A fitted model's guesses for known or invented materials.

amorphous C72H15Si8N5 at 1.848 g/cm³ was studied in ML-r2SCAN+rVV10 (remark: a learned potential made the glass), where its Young's modulus (Y) equals 132 GPa.
Within ML-r2SCAN+rVV10, melt-quenched amorphous PInOxNy (P:In = 50:50, O:N = 85:15) (remark: a learned potential made the glass) is found to have a Young's modulus (Y) of 83 GPa.
Within ML-r2SCAN+rVV10, amorphous Ti48Zr30Bi22 oxide (remark: a learned potential made the glass) is found to have a Young's modulus (Y) of 105 GPa.
Within ML-r2SCAN+rVV10, melt-quenched amorphous Zr0.45Ge0.34Bi0.21O1.895 (remark: a learned potential made the glass) is found to have a Young's modulus (Y) of 86 GPa.